{"compound": "Sr2PdInO6", "space_group": "P21/c", "method": "ML-r2SCAN", "heat of formation [eV/atom]": -1.87}
{"compound": "Zr₃Te₇", "space_group": "Pmmn, No. 59", "system": "(001)-oriented surface", "method": "ML-RPBE", "RPBE adsorption energy of OH [eV]": 0.59}